Formula  Symmetry  Case  Functional  Remark  Result
In2TeSe2  P-31m  -  ML-r2SCAN+rVV10  -  bulk modulus 27.2 GPa
ordered Na0.8Li0.2Br  R-3m  -  ML-hybrid DFT (HSE06)  -  predicted band gap 5.56 eV
CdLa2Se2S2  C2/m  at a temperature of 300 K  ML-DFT (r2SCAN)  -  isotopically pure lattice thermal conductivity 1.59 W/(m K)
a-IGTO (Ga:In:Sn = 44:31:25)  -  -  ML-r2SCAN+rVV10  a learned potential made the glass  Young's modulus 119 GPa
ordered Hf0.75Zr0.25Pd3(1 0 2) surface  P4/mmm  -  ML-DFT-PBEsol  -  work function 4.55 eV
interface between CuPd(110) and AlN(10−10) (wurtzite type)  -  -  ML-r2SCAN+rVV10 with HSE06 band edges  -  electron barrier 3.43 eV
PtCaF5  C2/c  -  ML-DFT (r2SCAN)  -  hole mass 1.12 m_e
BeSiP2  I-42d  Be_Si–Si_Be double antisite, charge: 0  ML-DFT (r2SCAN)  -  energy to exchange two nearby atoms 1.06 eV
a-Hf-La-Pb-O (cation ratio Hf:La:Pb = 48:45:7)  -  -  ML-r2SCAN+rVV10  a learned potential made the glass  formation energy -3.62 eV/atom
Zn4Ta2O9  P-3c1  W on Ta's site  ML-hybrid DFT (HSE06)  further charges may be stable  transition level above valence band (+1/0) 3.71 eV
bilayer of RuSe  -  -  ML-r2SCAN+rVV10  this method failed a lab check  work of separation 0.448 J/m²
a-Si20.9Al10.3Y6.8O50.8N11.2  -  -  ML-DFT (r2SCAN)  a learned potential made the glass  predicted gap with tail states 3.78 eV